Note: every value here is a machine-learned estimate of the named method's result; none was calculated or measured. Some random noise has been added.

Evaluating the binding energy of the added interstitial for the complex formed when the Fe interstitial joins the In3V cluster in diamond-cubic Ge (Fd-3m) (remark: all defects neutral) with ML-estimated hybrid DFT (HSE06) gives 1.9 eV.
For reference, the ML-estimated DFT (r2SCAN) dopant segregation energy (best interface site relative to the semiconductor interior, negative if the interface is preferred) for interstitial Au in the interfacial region of TaNi2Ga/Si (110) (remark: an idealized interface) is -3.47 eV.
Modelling an extra Ru atom between lattice sites at the interface that Si (110) forms with YGe (remark: an idealized interface) with ML-estimated DFT (r2SCAN), one finds that the dopant segregation energy (best interface site relative to the semiconductor interior, negative if the interface is preferred) is -3.2 eV.
ML-estimated DFT (r2SCAN) | a substitutional Al atom at the buried interface of TaCr2-covered Si (111) (remark: an idealized interface) | interfacial segregation energy | -1.75 eV
The value we adopt for the ML-estimated DFT (r2SCAN) interface segregation energy (lowest-energy interface site minus semiconductor bulk site) of a single Hf interstitial at the interface between Ti and Si (001) (remark: an idealized interface) is -3.5 eV.
According to ML-estimated hybrid DFT (HSE06), the binding energy (positive if they attract) (between neutral defects) for Bi_Si-C_i in zinc-blende Si0.5Ge0.5 (F-43m, No. 216, an ordered alloy) equals about 1.32 eV.
ML-estimated DFT (r2SCAN) interface segregation energy (referenced to the dopant inside the semiconductor, negative if the best interface site attracts it) for Ta at an interstitial site where Nb (bcc) meets Si (001) (remark: an idealized interface): about -2.2 eV.
Method: ML-estimated r²SCAN+rVV10; property: relaxed interfacial work of separation; structure: the In (101)-on-Mo-ended cubic perovskite-structured SrMoO3 (001) interface carrying C at 1.12 monolayer coverage (remark: this method has passed no lab check, and failed one on pairs that react); value: about 0.9 J/m^2.
This section concerns the interface between Sn (100) and rock salt-structured KCl (001) containing O at 0.67 monolayer coverage (remark: not checked against measurements), whose relaxed work of separation (cost per unit area of detaching the film, with the impurity on the more favourable face) in ML-estimated DFT (r2SCAN) is 0.2 J/m^2.
